Machine-learning estimates, not calculations

Within ML-estimated r2SCAN+rVV10, P63/mmc PtSb(10-10) on Pm-3m ScAl3(110) is found to have an interface separation energy of 2.31 J m⁻². Pm-3m LaCd(111) on P3121 GaAsO4(0001) was studied in ML-estimated r2SCAN+rVV10 (remark: this method failed a lab check: work of separation), where its interface separation energy equals 3.31 J m⁻².